These calculated values have been blurred a little, so none is exact

According to approximate HSE06, Au on Si's site next to Se on Si's site in silicon has a thermodynamic charge transition level (+2/+1) from the valence band of 0.13 eV.